rhombohedral IrMn₃Sc₂ (R3̄m, rhombohedral)
functional: ML-r2SCAN
R(633 nm): 55.4 %

orthorhombic AgSGeN (Pnnm, orthorhombic)
functional: ML-r2SCAN + SOC
α (VB spin splitting): 0.0000 eV Å

Y(0001)/tungsten carbide-type TaN(101̄0) stack
functional: ML-r2SCAN+rVV10
remark: this method failed a lab check
Young contact angle θY: 0 °

tetragonal GaBi₂S (I4₁/amd, tetragonal)
functional: ML-r2SCAN+rVV10
V/N: 27.2 Å3/atom